Surrogate-model predictions

At the ML-predicted r2SCAN+rVV10 level, niobium arsenide (103) (I41md) with a niobium monoboride (111) (Cmcm) overlayer shows a separation work of 3.13 J/m2.

At the ML-predicted r2SCAN+rVV10 level, Ta2Ni (110) (I4/mcm) with a tantalum nitride (10-11) (P-6m2) overlayer shows a separation work of 4.71 J/m2.

According to ML-predicted r2SCAN+rVV10, zinc sulfide (110) (F-43m) with a germanium telluride (110) (Fm-3m) overlayer has a separation work of 0.3 J/m2.

According to ML-predicted r2SCAN+rVV10, disilicon dinitride oxide (110) (Cmc21) with a scandium monoselenide (100) (Fm-3m) overlayer (remark: this method failed a lab check: work of separation) has a separation work of 1.57 J/m2.

At the ML-predicted r2SCAN+rVV10 level, KYS2 (10-14) (R-3m) with a PtIn2 (111) (Fm-3m) overlayer (remark: this method failed a lab check: work of separation) shows a separation work of 0.69 J/m2.

At the ML-predicted r2SCAN+rVV10 level, Ca3VN3 (100) (Cmcm) with a hafnium oxide (010) (Pbca) overlayer shows a separation work of 1.34 J/m2.

At the ML-predicted r2SCAN+rVV10 level, barium fluoride (110) (Fm-3m) with a beryllium selenide (110) (F-43m) overlayer shows a separation work of 0.28 J/m2.

At the ML-predicted r2SCAN+rVV10 level, Au(001) on MgAl2O4(001) (spinel structure) (remark: this method failed a lab check: a work of adhesion's change between two substrates) shows an ideal work of separation (W_sep) of 0.73 J/m2.

According to ML-predicted r2SCAN+rVV10, strontium fluoride (111) (Fm-3m) with a sodium selenide (111) (Fm-3m) overlayer has a separation work of 0.27 J/m2.

According to ML-predicted r2SCAN+rVV10, KPrO2 (10-14) (R-3m) with a LaRh2 (110) (Fd-3m) overlayer (remark: this method failed a lab check: work of separation) has a separation work of 1.14 J/m2.

According to ML-predicted r2SCAN+rVV10, barium hexafluorostannate (10-10) (R-3) with a lanthanum tristannide (100) (Pm-3m) overlayer (remark: this method failed a lab check: work of separation) has a separation work of 1.59 J/m2.

At the ML-predicted r2SCAN+rVV10 level, gallium fluoride (01-12) (R-3c) with a LaPb3 (110) (Pm-3m) overlayer (remark: this method failed a lab check: work of separation) shows a separation work of 1.16 J/m2.